Calculated results with some random noise added

HfO2 (Pca21), N on O's site next to Y on Hf's site | approximate HSE | (+/0) charge transition level above the VBM: 1.83 eV